compound, theory, work of separation without relaxation [J m-2]
ML WSi₂N₄ contacted by PdBi₂, ML-r2SCAN+rVV10, 0.31
monolayer MoSSe (Se side down) on Rh(110), ML-r2SCAN+rVV10, 1.57
ML BiOI contacted by Ca₂N, ML-r2SCAN+rVV10, 1.36
ML Bi₂Se₃ contacted by Sb (011̄2), ML-r2SCAN+rVV10, 0.34
ML PdSe₂ contacted by IrTe₂, ML-r2SCAN+rVV10, 0.33
ML WSSe (S side down) contacted by RhTe₂, ML-r2SCAN+rVV10, 0.31
ML BiOCl contacted by graphite, ML-r2SCAN+rVV10, 0.25
monolayer HfS2 on Ag(111), ML-r2SCAN+rVV10, 0.74
ML Bi₂Te₃ contacted by Nb (110), ML-r2SCAN+rVV10, 3.55
ML PtS₂ contacted by HfN (100), ML-r2SCAN+rVV10, 2.63
ML HfSe₂ contacted by ZrC (100), ML-r2SCAN+rVV10, 0.69
monolayer GeSe on Mo(110), ML-r2SCAN+rVV10, 4.15
monolayer GaSe on Sn(100), ML-r2SCAN+rVV10, 0.32
ML PtTe₂ contacted by Os (0001), ML-r2SCAN+rVV10, 1.83
ML WSi₂N₄ contacted by TaN (110), ML-r2SCAN+rVV10, 1.11
ML ZrSe₂ contacted by Hf (0001), ML-r2SCAN+rVV10, 2.40